Estimates, from a fitted model

For each compound: ML-estimated energy gap [eV]; ML-estimated high-frequency dielectric constant; ML-estimated formation enthalpy [eV/atom]
Pb0.72Sn0.28Te = 0.11 36.9 -0.35
Ag0.98Na0.02TlO2 = 1.71 6.2 -0.56
Cd0.1In0.93Te0.07As0.9 = 0.50 11.8 -0.28
AlAs0.06Sb0.94 [F-43m] = 1.61 10.0 -0.27
Co3In4O24P6 = 3.45 2.95 -2.22
Be0.95Zn0.05P2 = 1.67 8.5 -0.42
SnS0.95Se0.05 = 1.10 13.7 -0.52
Bi3RbTe5 = 0.17 22.1 -0.36
MgEuAsS3.96O0.04 = 1.92 6.0 -1.28
S3TlV = 0.95 7.9 -0.71
CdCs2SnTe4 = 1.38 6.0 -0.77
Eu2Fe2MgO7 [P-421m] = 2.11 4.99 -2.71
Eu12GeO20 = 3.53 4.42 -3.31
KLaS4Si = 3.86 4.73 -1.71
Sc0.06Mg0.94SiO3 = 7.77 2.69 -3.25
GaSnTe = 0.90 11.6 -0.37